None of the values below was calculated or measured; each is a machine-learned estimate of what the named method would yield. Some random noise has been added.

The binding energy (energy released when two neutral defects form a neutral pair) for the nearest-neighbour configuration of a vacancy on the Se sublattice and Li occupying one W site in bulk 2H-WSe2, according to ML-HSE06, is 1.41 eV.
The dopant segregation energy (positive if the dopant prefers the semiconductor interior to every interface site) obtained with ML-r2SCAN for As at a site normally held by Si at the interface that Si(001) forms with PdGa5 (relaxed from COD 1522867) (remark: an idealized interface) is -0.5 eV.
Estimated interfacial work of separation for the Pt(111)-on-SiO2(001) (α-cristobalite structure) interface carrying B at 0.70 monolayer coverage (remark: not checked against measurements) (ML-r2SCAN): about 2.50 J/m².
When C at a site normally held by Si at the junction of LuSi (CrB type) and SiGe(001) (remark: an idealized interface) is treated with ML-r2SCAN, the dopant segregation energy is about 0.22 eV.
This section concerns CuAu(101) on rutile-type ZnF2(110) with 6.5e14 C atoms per square centimetre between them (remark: not checked against measurements), whose relaxed separation work in ML-r2SCAN is 0.3 J/m2.
If you need the work of separation after relaxation for an interface holding a sheet density of 7.8e14 S atoms per cm² between In(101) and N-ended ε-Fe2N-type Ta2N(-12-11) (remark: this method has passed no lab check, and failed one on pairs that react), ML-r2SCAN+rVV10 gives about 0.31 J/m2.
